Estimated by a model fitted to DFT

| crystal | functional | remark | interfacial work of separation [J/m^2] |
|---|---|---|---|
| NaCl(100) (Fm$\bar{3}$m) with a Mg(0001) (P6$_3$/mmc) overlayer | estimated r²SCAN+rVV10 | this method failed a lab check: work of separation | 0.2 |
| P-6m2 WN(10-10) on F-43m CdSe(100) | estimated r²SCAN+rVV10 | this method failed a lab check: work of separation | 0.4 |
| I41/amd MoB(001) on R-3m NaErS2(10-14) | estimated r²SCAN+rVV10 | this method failed a lab check: work of separation | 1 |
| P63/m Nb3S4(11-20) on Fm-3m TmN(100) | estimated r²SCAN+rVV10 | this method failed a lab check: work of separation | 1.1 |
| LiI(111) (Fm$\bar{3}$m) with a HgIn(01$\bar{1}$2) (R$\bar{3}$m) overlayer | estimated r²SCAN+rVV10 | this method failed a lab check: work of separation | 0.4 |
| Pm-3m SrZrO3(110) on I-4 ZnAl2Te4(100) | estimated r²SCAN+rVV10 | - | 0.3 |
| MoB$_2$(10$\bar{1}$4) (R$\bar{3}$m) with a Sb$_2$Te(0001) (P$\bar{3}$m1) overlayer | estimated r²SCAN+rVV10 | - | 1.2 |
| Ta$_4$N$_5$(001) (I4/m) with a Nb$_3$B$_4$(001) (Immm) overlayer | estimated r²SCAN+rVV10 | - | 3.3 |
| Sn(100)/W$_2$C(101) | estimated r²SCAN+rVV10 | this method has passed no lab check, and failed one on pairs that react | 2.5 |
| I-42m V3S(100) on I4/mmm TaNi2(112) | estimated r²SCAN+rVV10 | - | 4.7 |
| Hf(0001) on IrO2(101) (rutile structure) | estimated r²SCAN+rVV10 | this method has passed no lab check, and failed one on pairs that react | 6.3 |
| PtS$_2$(0001) (P$\bar{3}$m1) with a RbDyO$_2$(0001) (R$\bar{3}$m) overlayer | estimated r²SCAN+rVV10 | - | 0.4 |
| HfGe$_2$(001) (Cmcm) with a NbRh$_3$(100) (Pm$\bar{3}$m) overlayer | estimated r²SCAN+rVV10 | - | 4.2 |
| MoO$_3$(100) (Pnma) with a Ga$_2$O$_3$(100) (C2/m) overlayer | estimated r²SCAN+rVV10 | - | 0.2 |
| Ba(110) on Si3N4(10−10) (α-silicon nitride structure) | estimated r²SCAN+rVV10 | this method failed its lab check | 2.5 |
| ZrGeO$_4$(001) (I4$_1$/a) with a Hf(10$\bar{1}$0) (P6$_3$/mmc) overlayer | estimated r²SCAN+rVV10 | this method failed a lab check: work of separation | 3.5 |
| Fd-3m Si(110) on Ibam SiS2(010) | estimated r²SCAN+rVV10 | - | 0.2 |
| RuAl(110)/MoSi$_2$(101) | estimated r²SCAN+rVV10 | this method has passed no lab check, and failed one on pairs that react | 4 |
| Cmcm Nb2B3(010) on F-43m ZnSe(110) | estimated r²SCAN+rVV10 | this method failed a lab check: work of separation | 2 |
| RuSb$_2$(010) (Pnnm) with an YGa$_2$(10$\bar{1}$1) (P6/mmm) overlayer | estimated r²SCAN+rVV10 | this method failed a lab check: work of separation | 1.6 |
| I4/mmm Sr3Ti2O7(001) on Fm-3m KH(100) | estimated r²SCAN+rVV10 | - | 0.9 |
| NbGa$_3$(112) (I4/mmm) with a Hf$_3$Te$_2$(001) (I4/mmm) overlayer | estimated r²SCAN+rVV10 | - | 0.9 |
| CdCN$_2$(01$\bar{1}$2) (R$\bar{3}$m) with a BN(0001) (P6$_3$/mmc) overlayer | estimated r²SCAN+rVV10 | - | 0.4 |
| I4/mmm WSi2(110) on P-3m1 CaI2(0001) | estimated r²SCAN+rVV10 | this method failed a lab check: work of separation | 0.5 |